Learned estimates of DFT results for materials that may not exist:

Formula  Method  Remark  Formation energy [eV/atom]
amorphous antimony-tellurium-selenium (31 at.% Sb, 37 at.% Te and 32 at.% Se)  ML-r2SCAN+D3  a learned potential made the glass  -0.06
a-Si0.52Al0.4Y0.08O1.03N0.49  ML-r²SCAN  a learned potential made the glass  -2.40